# Approximate values from a learned model for known or invented materials

| Formula | Space group | Functional | Static permittivity |
|---|---|---|---|
| Li2SnCl6 | P2_1/c | ML-r2SCAN and r2SCAN+rVV10 | 6.8 |